{"formula": "SnPbTeSe", "sg": "R3m", "xc": "ML-DFT (r2SCAN)", "bulk modulus B [GPa]": 36.9}
{"formula": "Tc5Ta3", "sg": "P63/mcm", "xc": "ML-DFT (r2SCAN)", "bulk modulus B [GPa]": 280}
{"formula": "In₃CuSi₂", "sg": "Pca2₁", "xc": "ML-DFT (r2SCAN)", "bulk modulus B [GPa]": 65}
{"formula": "CdCs₂O₂", "sg": "I4/mmm", "xc": "ML-r2SCAN+rVV10", "bulk modulus B [GPa]": 27.8}
{"formula": "Cu₃Y₃Ba₃S₇O₂₁", "sg": "P2₁", "xc": "ML-r2SCAN+U", "bulk modulus B [GPa]": 58}
{"formula": "AlIr₂La₂", "sg": "P4/mbm", "xc": "ML-DFT (r2SCAN)", "bulk modulus B [GPa]": 98}
{"formula": "Bi₂₄O₄₁P₂", "sg": "P222", "xc": "ML-DFT (r2SCAN)", "bulk modulus B [GPa]": 56}
{"formula": "Mo₃Be₆Ca₁₁Sr", "sg": "Pmm2", "xc": "ML-DFT (r2SCAN)", "bulk modulus B [GPa]": 25.8}